Estimated by a model fitted to DFT

monoclinic ZrO2, B replacing a Zr atom next to an O_i interstitial / ML-HSE06 / energy released by the reaction B_Zr(0) + O_i(+1) → B_Zr–O_i(+1): 1.75 eV